Estimated by a model fitted to DFT

According to estimated HSE06, As on N's site next to Sc on Al's site in wurtzite AlN in P63mc has an association energy (p-type limit, E$_F$ = E$_v$, > 0 is attractive) of 0.66 eV.

At the estimated HSE06 level, the Cl–Be complex (Cl$_{\mathrm{O}}$–Be$_{\mathrm{Al}}$) in alpha-alumina in R-3c, no. 167 shows an association energy (E$_F$ = E$_v$ + E$_g$/2, > 0 is attractive) of 1.54 eV.

At the estimated HSE06 level, the Se–Fe complex (Se$_{\mathrm{N}}$–Fe$_{\mathrm{Ga}}$) in gallium nitride shows an association energy (neutral pair from neutral constituents, > 0 is attractive) of 1.39 eV.

At the ML-HSE06 level, the Mg–Lu complex (Mg$_{\mathrm{Hf}}$–Lu$_{\mathrm{Hf}}$) in m-hafnium oxide shows an association energy (neutral pair from neutral constituents, > 0 is attractive) of 0.86 eV.

According to ML-predicted HSE06, the Mn–Ta complex (Mn$_{\mathrm{i}}$–Ta$_{\mathrm{Zn}}$) in zinc oxide has an association energy (Ta$_{\mathrm{Zn}}^{2+}$ + Mn$_{\mathrm{i}}^{0}$ ⇌ (Ta$_{\mathrm{Zn}}$-Mn$_{\mathrm{i}}$)$^{2+}$, > 0 is attractive) of 0.55 eV.

At the ML-estimated HSE06 level, the Mg–In complex (Mg$_{\mathrm{Hf}}$–In$_{\mathrm{Hf}}$) in monoclinic HZO in Pc, no. 7 (alloy with ordered site occupancy) shows an association energy (n-type limit, E$_F$ = E$_c$, > 0 is attractive) of -0.22 eV.

According to surrogate HSE06, the Ga–As complex (Ga$_{\mathrm{C}}$–As$_{\mathrm{C}}$) in cubic carbon in Fd-3m, no. 227 has an association energy (As$_{\mathrm{C}}^{+}$ + Ga$_{\mathrm{C}}^{+}$ ⇌ (As$_{\mathrm{C}}$-Ga$_{\mathrm{C}}$)$^{2+}$, > 0 is attractive) of 0.09 eV.

According to estimated HSE06, the Ta–Ga complex (Ta$_{\mathrm{Mo}}$–Ga$_{\mathrm{Mo}}$) in 2H-molybdenum disulfide in P6$_3$/mmc, no. 194 has an association energy (E$_F$ = E$_v$ + E$_g$/2, > 0 is attractive) of -0.59 eV.